Within ML-r2SCAN, amorphous Si40B24H36 at 2.081 g/cm³ (remark: a learned potential made the glass) is found to have a static dielectric constant of 13.5.

Within ML-r2SCAN, amorphous W49Al33In18 oxide (remark: a learned potential made the glass) is found to have a static dielectric constant of 9.2.